A fitted model's guesses for known or invented materials (not simulated directly)

At the ML-r2SCAN+rVV10 level, paired Ga-on-Te and Te-on-Ga antisites in Ga2Te5 (space group #87) (charge: 0) shows an energy to exchange two nearby atoms of 2.56 eV.